Within ML-DFT-r2SCAN, In5Au2Sc4 [#10] is found to have an unscreened plasma frequency of 3.71 eV.

Within ML-r2SCAN+D3, glassy Ge35Sb31Te9S25 (at.%) (remark: a learned potential made the glass) is found to have a predicted bandgap energy with band tails omitted of 1.12 eV.

FeMg4La [#51] was studied in ML-DFT-r2SCAN, where its shear modulus equals 23.3 GPa.

Zn3Pt/ZrO2 was studied in ML-DFT-r2SCAN (remark: a learned potential made the glass), where its W_sep (unrelaxed) equals 1.18 J/m2.

Within ML-DFT-HSE06, CeBaN2(10-10) surface [#194] (from the bulk band edges) is found to have a valence band maximum below the vacuum level of 2.40 eV.

CaRu on amorphous Al2O3 was studied in ML-DFT-r2SCAN (remark: a learned potential made the glass), where its W_sep (unrelaxed) equals 2.15 J/m2.

Within ML-DFT-r2SCAN, TiPuAgS4(011) surface [#74] is found to have a workfunction of 4.54 eV.

Within ML-r2SCAN+rVV10, glassy Ga12Ge20S68 (at.%) (remark: a learned potential made the glass) is found to have a formation energy of -0.34 eV atom⁻¹.

The (011) surface of Ti5OLi4 [Immm] was studied in ML-DFT-r2SCAN, where its γ_surf equals 1.20 J/m2.

Within ML-DFT-r2SCAN, glassy Al2O3–Y2O3–SiO2 (32.8 mol% Al2O3, 31.1 mol% Y2O3, 36.1 mol% SiO2) (remark: a learned potential made the glass) is found to have a formation energy of -3.36 eV atom⁻¹.

Mg4BeSi3B2S14 [P1] was studied in ML-DFT-r2SCAN, where its static dielectric constant κ equals 7.6.

the Si0.625Ge0.34375Sn0.03125/Si0.84375Ge0.125Sn0.03125 interface, strained to Ge (001) was studied in ML-HSE06+SOC (remark: this method failed a lab check), where its electron barrier from the first layer into the second layer equals -0.19 eV.

Mn5Sb6 [#193] was studied in ML-DFT-r2SCAN, where its electron-phonon resistivity at 300 K equals 50 μΩ·cm.

Within ML-DFT-r2SCAN, Au4Al3Ta2(001) surface [#64] is found to have a γ_surf of 1.36 J/m2.

glassy HfO2–Nb2O5–Y2O3 (82.4 mol% HfO2, 15.3 mol% Nb2O5, 2.4 mol% Y2O3) was studied in ML-r2SCAN with HSE06's shift (remark: a learned potential made the glass; this method failed a lab check), where its predicted optical band gap (Tauc) equals 4.38 eV.

Ta2PbO2(SeO4) [P-1] was studied in ML-DFT-r2SCAN (remark: without LO-TO splitting), where its highest-frequency Γ mode without LO–TO splitting equals 901 1/cm.

Within ML-DFT-r2SCAN, Ga2Au5Sr2 [#12] is found to have an unscreened plasma frequency of 4.08 eV.

Within ML-r2SCAN+rVV10, glassy Si11Te65S24 (at.%) (remark: a learned potential made the glass) is found to have a Young modulus of 17.6 GPa.

NdCsS2(10-10) surface [#194] (from the bulk band edges) was studied in ML-DFT-HSE06 (remark: 4f levels left out), where its valence band maximum below the vacuum level equals 4.98 eV.

Within ML-r2SCAN with HSE06 band edges, Si(110) covered by YZn12, with Li segregation (remark: this method failed a lab check) is found to have a φBn of 0.42 eV.

glassy Ge33As5Te36Se26 (at.%) was studied in ML-r2SCAN+rVV10 (remark: a learned potential made the glass), where its material density equals 4.96 g cm⁻³.

Within ML-DFT-r2SCAN, Li2InGaTe4 [I-4] is found to have a Tr(κL)/3 of the isotopically pure material at 300 K (BTE, r2SCAN functional) of 4.5 W m-1 K-1.

Within ML-r2SCAN with HSE06's shift, glassy Zr0.64P0.36O0.87N0.87 (remark: a learned potential made the glass; this method failed a lab check) is found to have a predicted optical band gap (Tauc) of 3.36 eV.

Sr3Fe5SiAu6(103) surface [#107] was studied in ML-DFT-r2SCAN, where its workfunction equals 3.51 eV.